Estimates for ideal, clean interfaces

Crystal & Method & Remark & Result \\
\hline
P6/mmm TaB2(10-11) on Pm-3m Na3OCl(110) & ML-r2SCAN+rVV10 & this method failed a lab check: work of separation & work of separation (WoS) 0.54 J/m2 \\
LaMg2 (110) [Fd-3m] on top of B6As (10-11) [R-3m] & ML-r2SCAN+rVV10 & this method failed a lab check: work of separation & work of separation (WoS) 3.15 J/m2 \\
TaGe2 (0001) [P6222] on top of CrB4 (001) [Pnnm] & ML-r2SCAN+rVV10 & - & work of separation (WoS) 3.53 J/m2 \\
Im-3m Nb(110) on Pnma Ru2Si(010) & ML-r2SCAN+rVV10 & - & work of separation (WoS) 5.05 J/m2 \\
KCl (110)–Ce (111) interface & ML-r2SCAN+rVV10 & this method failed a lab check: a work of adhesion's change between two substrates & interfacial cleavage energy 0.6 J/m2 \\
I41/amd Sn(110) on Fd-3m NdMg2(111) & ML-r2SCAN+rVV10 & - & work of separation (WoS) 2.14 J/m2 \\
P63/mmc La(0001) on Cmcm ScSi(010) & ML-r2SCAN+rVV10 & - & work of separation (WoS) 1.88 J/m2 \\
NbO (110)–Cu (001) interface & ML-r2SCAN+rVV10 & this method has passed no lab check, and failed one on pairs that react & interfacial cleavage energy 2.61 J/m2 \\
Mo3Al2C (100) [P4132] on top of AuSn4 (010) [Ccce] & ML-r2SCAN+rVV10 & - & work of separation (WoS) 2.34 J/m2 \\
MgCO3 (10−14)–Ag (111) interface & ML-r2SCAN+rVV10 & this method failed a lab check: a work of adhesion's change between two substrates & interfacial cleavage energy 0.47 J/m2 \\
ZrSe3 (101) [P21/m] on top of LaCuO2 (01-12) [R-3m] & ML-r2SCAN+rVV10 & - & work of separation (WoS) 0.56 J/m2 \\
Pm-3m HoRh(110) on Im-3m Fe(100) & ML-r2SCAN+rVV10 & - & work of separation (WoS) 3.35 J/m2 \\